Surrogate-model predictions

| Compound | Space group | Case | Method | Remark | Result |
|---|---|---|---|---|---|
| anatase TiO2 | I41/amd | As_Ti substitution next to the Ti vacancy | ML-predicted HSE06 | - | binding energy evaluated at the host's own trapped hole's level 0.8 eV |
| polar orthorhombic HfO2 | - | P on O's site next to interstitial N | estimated HSE06 | shallow levels aren't counted | thermodynamic charge transition level (+2/0) from the valence band 2.97 eV |
| sphalerite-type CdTe | - | F_Te-Na_Cd pair | surrogate HSE06 | - | binding energy at E_F = mid-gap 1.04 eV |
| wurtzite AlN | P63mc | Te at a site normally held by N in the first coordination shell of the Ca-on-Al substitution | ML-predicted HSE06 | - | binding energy at E_F = mid-gap 0.77 eV |
| rutile SnO2 | - | Sb occupying one Sn site next to one C atom in place of a host O atom | ML-estimated HSE06 | - | binding energy (positive if they attract) (C_O(-1) + Sb_Sn(+1) → C_O–Sb_Sn(0)) 0.91 eV |
| zinc-blende InP | - | Ta_In-V_P pair | estimated HSE06 | shallow levels aren't counted | (+3/+2) level measured from the valence band maximum 0.3 eV |
| α-quartz SiO2 | - | diffusing S interstitials in charge state +2 | estimated r2SCAN | - | migration enthalpy 0.93 eV |
| BeO | P63mc | interstitial Pd atom, q = +2, wurtzite | surrogate r2SCAN | - | energy barrier for diffusion (excluding formation) 1.34 eV |
| cubic ZnTe | - | interstitial hydrogen paired with an extra, interstitial nickel atom | surrogate HSE06 | - | energy released by the reaction H_i(+1) + Ni_i(0) → H_i–Ni_i(+1) 0.33 eV |
| hafnon (HfSiO4) | - | Zr on Si's site next to a vacancy of Si | ML-HSE06 | shallow levels aren't counted | location of ε(+1/0) above the valence band edge 0.84 eV |
| C | Fd-3m | nearest-neighbor pair of a Co atom at an interstitial site and Sb replacing a C atom | surrogate HSE06 | shallow levels aren't counted | ε(+2/+1) above the valence band maximum 2.49 eV |
| Nb | - | Ru_Nb–V_Nb pair, bcc | surrogate r2SCAN | - | migration barrier 1.52 eV |
| diamond-cubic Ge | Fd-3m | O_Ge substitutional defect and interstitial H side by side | ML-HSE06 | shallow levels aren't counted | ε(+1/-1) above the valence band maximum 0.53 eV |
| α-Al2O3 | R-3c | Hf_Al-Cu_i pair | ML-estimated HSE06 | - | binding energy for Hf_Al(+1) + Cu_i(+3) → Hf_Al–Cu_i(+4) -1.12 eV |
| 4H-SiC | - | O atom occupying a C site next to a Sc atom occupying a Si site | estimated HSE06 | - | binding energy (Fermi level at the conduction band's bottom) 1.57 eV |
| TaC | Fm-3m | vacancy-mediated P diffusion, rock-salt, on C's site, paired with a vacancy of C | ML-predicted r2SCAN | - | hopping barrier for long-range diffusion 3.89 eV |
| diamond cubic Si | Fd-3m | Li at an interstitial site immediately neighbouring a single Co interstitial | ML-HSE06 | - | neutral binding energy 0.27 eV |
| YOF | R-3m | migration of interstitial Si, rhombohedral, charge +4 | surrogate r2SCAN | - | migration barrier 2.17 eV |
| MoS2 | - | Ru_int(+2), bulk 2H | ML-predicted r2SCAN | - | activation energy for migration 1.37 eV |
| bixbyite In2O3 | Ia-3 | Cd in place of one In atom beside As at an O site | estimated HSE06 | - | neutral complex dissociation energy 2.22 eV |
| β-Ga2O3 | - | oxygen vacancy next to an extra, interstitial fluorine atom | ML-HSE06 | - | binding energy (positive if they attract) (v_O(0) + F_i(-1) → v_O–F_i(-1)) 0.73 eV |
| bulk 2H-WS2 | - | Ca_W-Ni_i pair | ML-predicted HSE06 | - | binding energy at E_F = mid-gap 1.12 eV |
| tetragonal SnO | - | N on O's site next to Nb on Sn's site | ML-estimated HSE06 | - | E_B (neutral) 1.06 eV |
| monoclinic ZrO2 | - | one Cl atom in place of a host O atom and the Zn_Zr substitutional defect side by side | surrogate HSE06 | shallow levels aren't counted | thermodynamic charge transition level (+1/-1) from the valence band 1.16 eV |